Surrogate-model predictions

Formula	Space group	System	Functional	Remark	Result
cubic diamond (C)	-	nitrogen–fluorine defect pair (N_C–F_i)	ML-predicted HSE06	-	E_bind (N_C⁺ + F_i⁻ → (N_C–F_i)⁰, isolated defects minus complex) 2.24 eV
3C-SiC	#216	barium–chlorine defect pair (Ba_Si–Cl_C)	estimated HSE06	-	E_bind (Ba_Si⁻ + Cl_C³⁺ → (Ba_Si–Cl_C)²⁺, isolated defects minus complex) 2.8 eV
baddeleyite (ZrO2)	-	oxygen divacancy (V_O–V_O)	ML-estimated HSE06	shallow levels aren't counted	(2+/+) level relative to the valence band maximum 3.76 eV
NiSi	Pnma	Lu migration by the vacancy mechanism, orthorhombic, on Si's site, paired with a vacancy of Si	ML-estimated r2SCAN	-	migration barrier 2.12 eV